Surrogate-model predictions for real and hypothetical materials (not simulated directly).

ML-r²SCAN shifted to the HSE06 gap gives Cd2PdPuO6 [P-1] a Δn (long-wavelength limit) of 0.225.
ML-r²SCAN+rVV10 shifted to the HSE06 gap predicts that CdCoNiBr6 [P2] has a Δn (long-wavelength limit) of 0.046.
ML-r²SCAN+rVV10 shifted to the HSE06 gap gives In3Ga2Si5Sn5As5 [C2] a Δn (long-wavelength limit) of 0.064.
ML-r²SCAN+rVV10 shifted to the HSE06 gap gives S20H24N2 [P-1] a Δn (long-wavelength limit) of 0.230.
ML-r²SCAN+U shifted to the HSE06 gap predicts that Rb5Ga3O6 [I-42d] has a Δn (long-wavelength limit) of 0.0081.
ML-r²SCAN+U shifted to the HSE06 gap predicts that RbMnCr2S8 [P-1] has a Δn (long-wavelength limit) of 0.53.
ML-r²SCAN+U+rVV10 shifted to the HSE06 gap predicts that Zn2Co2SnBr10 [P-1] has a Δn (long-wavelength limit) of 0.067.
ML-r²SCAN shifted to the HSE06 gap predicts that MgPu(VO4)2 [C2/m] has a Δn (long-wavelength limit) of 0.122.